Properties predicted by machine learning for known or invented materials (not first-principles results).

ML-HSE06 + spin-orbit coupling predicts that the In0.1875Al0.1875Ga0.625N–Mg0.125Cd0.0625Zn0.8125O heterointerface on a (0001) ZnO substrate (remark: this method failed a lab check) has a band offset CBM(Mg0.125Cd0.0625Zn0.8125O) − CBM(In0.1875Al0.1875Ga0.625N) of -0.1 eV.

ML-r2SCAN meta-GGA predicts that Cs2GaFeAs2O7 (space group I-4m2) has a compression modulus of 42 GPa.